Surrogate-model predictions

Crystal; Theory; Remark; Work of separation [J/m²]
CaF2 (110) [Fm-3m] covered by Ba2TiO4 (10-1) [P21/c]; ML-estimated r2SCAN+rVV10; -; 1
Cu3Al (100) [Pmmn] covered by NbGe2 (0001) [P6222]; ML-estimated r2SCAN+rVV10; -; 3
Ta2C (0001) [P-3m1] covered by ZrB12 (111) [Fm-3m]; ML-estimated r2SCAN+rVV10; -; 7.8
P63/mmc Mg(10-10) on P-6m2 MoP(10-11); ML-estimated r2SCAN+rVV10; -; 2.4
NbAu2 (10-10) [P6/mmm] covered by NbTe4 (110) [P4/mcc]; ML-estimated r2SCAN+rVV10; -; 2.4
BeSe (100) [F-43m] covered by PbSb2O6 (10-12) [P-31m]; ML-estimated r2SCAN+rVV10; -; 2.2
CsO (011) [Immm] covered by TiH2 (101) [I4/mmm]; ML-estimated r2SCAN+rVV10; this method failed a lab check: work of separation; 0.4
Pm-3m LuPd(100) on P6/mmm LaGa2(10-12); ML-estimated r2SCAN+rVV10; -; 2.2
Y5Ge3 (0001) [P63/mcm] covered by PdAs2 (111) [Pa-3]; ML-estimated r2SCAN+rVV10; -; 3
NaMgAs (101) [P4/nmm] covered by Ag (111) [Fm-3m]; ML-estimated r2SCAN+rVV10; this method failed a lab check: work of separation; 0.9
Ir (100) [Fm-3m] covered by In (001) [I4/mmm]; ML-estimated r2SCAN+rVV10; -; 3.7
MgGeN2 (010) [Pna21] covered by InGaN2 (010) [Pmc21] [wurtzite (10-10)]; ML-estimated r2SCAN+rVV10; -; 1.7
BiOCl (001) [P4/nmm] covered by Nb (111) [Im-3m]; ML-estimated r2SCAN+rVV10; this method failed a lab check: work of separation; 1.1
NdRhO3 (100) [Pnma] covered by P (010) [Cmce]; ML-estimated r2SCAN+rVV10; -; 1
ZrTe3 (001) [P21/m] covered by CuAl2 (211) [I4/mcm]; ML-estimated r2SCAN+rVV10; -; 0.9
TmTl (110) [Pm-3m] covered by Cu3Au (111) [Pm-3m]; ML-estimated r2SCAN+rVV10; -; 2.5